Learned estimates of DFT results for materials that may not exist.

At the ML-r2SCAN with HSE06 band edges level, ScSi on H-terminated diamond(110) (remark: this method failed a lab check) shows a barrier height ΦBn of 4.62 eV.
According to ML-r2SCAN with HSE06 band edges, the Hf2Ni/GaP(110) contact (remark: this method failed a lab check) has a barrier height ΦBn of 1.08 eV.
At the ML-r2SCAN with HSE06 band edges level, the TaB/ZnTe(001) contact (remark: this method failed a lab check) shows a barrier height ΦBn of 1.40 eV.
According to ML-r2SCAN with HSE06 band edges, PtAl2 on InP(001) (remark: this method failed a lab check) has a barrier height ΦBn of 0.40 eV.
At the ML-r2SCAN with HSE06 band edges level, CaAl2 on 4H-SiC(0001) (remark: this method failed a lab check) shows a barrier height ΦBn of 1.18 eV.
At the ML-r2SCAN with HSE06 band edges level, IrTe2 on GaSb(001) (remark: this method failed a lab check) shows a barrier height ΦBn of 0.50 eV.
At the ML-r2SCAN with HSE06 band edges level, Y5Si3 on diamond(111) (remark: this method failed a lab check) shows a barrier height ΦBn of 4.03 eV.
According to ML-r2SCAN with HSE06 band edges, the ScIn3/AlSb(110) contact (remark: this method failed a lab check) has a barrier height ΦBn of 0.83 eV.
According to ML-r2SCAN with HSE06 band edges, RuB2 on SiGe(001) (remark: this method failed a lab check) has a barrier height ΦBn of 0.71 eV.
According to ML-r2SCAN with HSE06 band edges, the ZrGa/AlGaN2(10-10) contact (remark: this method failed a lab check) has a barrier height ΦBn of 1.69 eV.
According to ML-r2SCAN with HSE06 band edges, the LaCu2/4H-SiC(0001) contact (remark: this method failed a lab check) has a barrier height ΦBn of 1.24 eV.
At the ML-r2SCAN with HSE06 band edges level, the YRh5/GaAs(001) contact (remark: this method failed a lab check) shows a barrier height ΦBn of 0.57 eV.